Surrogate-model predictions

{"compound": "zinc-blende GaAs", "space_group": "F-43m", "system": "complex of boron replacing a gallium atom and chlorine on the arsenic site", "method": "ML-HSE06", "remark": "shallow levels aren't counted", "E(+2/0) − E_VBM [eV]": 0.87}